Properties predicted by machine learning for possibly hypothetical materials (not calculations)

Within ML-r2SCAN shifted to the HSE06 gap, BaPrSi4N7 (P63mc) is found to have a 589 nm birefringence of 0.0108.
Within ML-r2SCAN+rVV10 shifted to the HSE06 gap, Cl3KRb2 (Immm) is found to have a 589 nm birefringence of 0.0011.
Within ML-r2SCAN+rVV10 shifted to the HSE06 gap, C6H22Cl4O2Sn (P-1) is found to have a 589 nm birefringence of 0.031.
F8K2NaTi (P2/m) was studied in ML-r2SCAN shifted to the HSE06 gap, where its 589 nm birefringence equals 0.118.
SrInAlSe4 (P4/nbm) was studied in ML-r2SCAN+rVV10 shifted to the HSE06 gap, where its 589 nm birefringence equals 0.197.
K2CaI2Cl2 (I4/mmm) was studied in ML-r2SCAN+rVV10 shifted to the HSE06 gap, where its 589 nm birefringence equals 0.038.
K4O9SrTi3 (C2) was studied in ML-r2SCAN shifted to the HSE06 gap, where its 589 nm birefringence equals 0.071.
Within ML-r2SCAN+U shifted to the HSE06 gap, CaInGaMo3O10 (P-31c) is found to have a 589 nm birefringence of 0.37.
Br8PuSn2 (C2/m) was studied in ML-r2SCAN+rVV10 shifted to the HSE06 gap, where its 589 nm birefringence equals 0.44.
Cd2Ta2O7 (Ima2) was studied in ML-r2SCAN shifted to the HSE06 gap, where its 589 nm birefringence equals 0.026.
Within ML-r2SCAN+rVV10 shifted to the HSE06 gap, PF3 (P4/nmm) is found to have a 589 nm birefringence of 0.141.
Ca2LaO9Te3 (C2/m) was studied in ML-r2SCAN+U shifted to the HSE06 gap, where its 589 nm birefringence equals 0.71.